ML estimates for real and hypothetical materials.

Calculations on triclinic CoCr2Si3(PO4)6 (P1) with ML-r2SCAN+U yield a conduction-band effective mass of 25.1 m_e.